Estimated by a model fitted to DFT

| Formula | Method | Remark | Work of separation W_sep [J/m2] |
|---|---|---|---|
| film of cubic ScSe(100) on cubic ZnSe(100) | ML-r2SCAN+rVV10 | this method failed a lab check: work of separation | 1.06 |
| film of tetragonal Ta₂B(101) on D8m V₅Si₃(100) | ML-r2SCAN+rVV10 | - | 5.24 |